## Fm3̄m LiF (100) deposited on P6₃/mmc Cd (0001)
ML-r2SCAN+rVV10 results
remark: this method failed a lab check
work of separation: 0.3 J/m²

## I4̄2m Ag₂BaGeS₄ (001) deposited on P6̄m2 NbN (101̄0)
ML-r2SCAN+rVV10 results
remark: this method failed a lab check
work of separation: 0.6 J/m²

## P6₂22 TaGe₂ (101̄0) deposited on P3̄m1 La₂O₂S (011̄1)
ML-r2SCAN+rVV10 results
remark: this method failed a lab check
work of separation: 1.4 J/m²

## Imma BaAg₂ (011) deposited on Fdd2 Y₃Ge₅ (001)
ML-r2SCAN+rVV10 results
remark: this method failed a lab check
work of separation: 1.4 J/m²

## P3̄1m Li₂ZrF₆ (101̄0) deposited on Fd3̄m Si (110), fit 2
ML-r2SCAN+rVV10 results
remark: this method failed a lab check
work of separation: 0.3 J/m²

## P63/mmc Ta4AlC3(0001) on Pnma SnSe(100)
ML-r2SCAN+rVV10 results
remark: this method failed a lab check
work of separation: 2.3 J/m²

## P2₁2₁2₁ GeF₂ (100) deposited on Im3̄ CoSb₃ (110)
ML-r2SCAN+rVV10 results
remark: this method failed a lab check
work of separation: 0.6 J/m²

## C2/m As₂Te₃ (001) deposited on P3̄m1 MgO₂H₂ (0001)
ML-r2SCAN+rVV10 results
remark: this method failed a lab check
work of separation: 0.2 J/m²

## P-3m1 Ge2Sb2Te5(0001) on Pn-3m SiC2N4(100)
ML-r2SCAN+rVV10 results
remark: this method failed a lab check
work of separation: 0.4 J/m²

## I4/mmm Mn₂Au (110) deposited on R3̄c Ga₂O₃ (011̄2)
ML-r2SCAN+rVV10 results
remark: this method failed a lab check
work of separation: 1.8 J/m²

## P6₃/mmc Na₃P (0001) deposited on P6₃mc CdS (101̄0)
ML-r2SCAN+rVV10 results
remark: this method failed a lab check
work of separation: 0.8 J/m²

## P3̄m1 Sb₂Te (0001) deposited on R3̄m KPrO₂ (101̄4)
ML-r2SCAN+rVV10 results
remark: this method failed a lab check
work of separation: 0.3 J/m²

## P3̄m1 PtSe₂ (0001) deposited on I4̄ Cu₂ZnSnS₄ (100)
ML-r2SCAN+rVV10 results
remark: this method failed a lab check
work of separation: 0.2 J/m²

## R3c BiFeO3(11-20) on I4/mmm Ba2ZrO4(001), fit 2
ML-r2SCAN+rVV10 results
remark: this method failed a lab check
work of separation: 1.1 J/m²

## Fm-3m Rh2P(111) on Fm-3m ErAs(100)
ML-r2SCAN+rVV10 results
remark: this method failed a lab check
work of separation: 2.0 J/m²

## F-43m BP(111)B on P42/mnm MgF2(101)
ML-r2SCAN+rVV10 results
remark: this method failed a lab check
work of separation: 0.6 J/m²

## Im3̄m Ta (100) deposited on P4₂/mnm SnO₂ (100)
ML-r2SCAN+rVV10 results
remark: this method failed a lab check
work of separation: 4.5 J/m²

## F4̄3m InAs (110) deposited on P2/c InNbO₄ (010)
ML-r2SCAN+rVV10 results
remark: this method failed a lab check
work of separation: 0.6 J/m²

## P4₂/mnm RuIn₃ (100) deposited on P3₂21 SiO₂ (101̄0)
ML-r2SCAN+rVV10 results
remark: this method failed a lab check
work of separation: 1.9 J/m²

## P4₂/mnm SnO₂ (110) deposited on Fm3̄m Cu (100), fit 2
ML-r2SCAN+rVV10 results
remark: this method failed a lab check
work of separation: 1.8 J/m²

## Pbcn AlTaO₄ (010) deposited on Fm3̄m BaSe (100)
ML-r2SCAN+rVV10 results
remark: this method failed a lab check
work of separation: 0.8 J/m²

## P6/mmm SrAg₅ (0001) deposited on P6₃/mmc MoSe₂ (0001)
ML-r2SCAN+rVV10 results
remark: this method failed a lab check
work of separation: 0.8 J/m²

## Fm3̄m Al (100) deposited on I4mm Pb₂ZrTiO₆ (110) [perovskite (100)]
ML-r2SCAN+rVV10 results
remark: this method failed a lab check
work of separation: 1.3 J/m²

## Fm3̄m Rh (110) deposited on I4̄2d AgInS₂ (101), fit 4
ML-r2SCAN+rVV10 results
remark: this method failed a lab check
work of separation: 2.4 J/m²

## P6₃/mmc Ti₂AlC (0001) deposited on Fm3̄m LaSb (100)
ML-r2SCAN+rVV10 results
remark: this method failed a lab check
work of separation: 2.4 J/m²

## Pnma SrRuO₃ (101) deposited on P6₃/mmc MoSe₂ (0001)
ML-r2SCAN+rVV10 results
remark: this method failed a lab check
work of separation: 0.8 J/m²

## Fm3̄m Co₂FeAl (110) deposited on Pnma LaGaO₃ (001), fit 2
ML-r2SCAN+rVV10 results
remark: this method failed a lab check
work of separation: 1.7 J/m²

## I4/mcm Mo₂B (001) deposited on I4₁/amd CaCrO₄ (100)
ML-r2SCAN+rVV10 results
remark: this method failed a lab check
work of separation: 2.5 J/m²

## R3̄m KLaTe₂ (011̄2) deposited on Fm3̄m Cu (110)
ML-r2SCAN+rVV10 results
remark: this method failed a lab check
work of separation: 1.2 J/m²

## P6₃/mmc Ti (101̄1) deposited on Pn3̄m Cu₂O (110)
ML-r2SCAN+rVV10 results
remark: this method failed a lab check
work of separation: 5.4 J/m²

## Pnma YF₃ (010) deposited on Fm3̄m MgSe (100)
ML-r2SCAN+rVV10 results
remark: this method failed a lab check
work of separation: 0.5 J/m²

## P4₂/mnm CoGa₃ (100) deposited on P6₃mc BeO (101̄0)
ML-r2SCAN+rVV10 results
remark: this method failed a lab check
work of separation: 0.8 J/m²